# Surrogate-model predictions for possibly hypothetical materials (not simulated directly)

* cubic La (100) on tetragonal K2UO4 (001): ML-r²SCAN+rVV10 with HSE06 band edges (remark: this method failed a lab check) electron barrier height 0.60 eV
* PbMgNiF6 (P-31c), 300 K: ML-r²SCAN+U phonon thermal conductivity of the isotopically pure crystal 2.30 W/(m·K)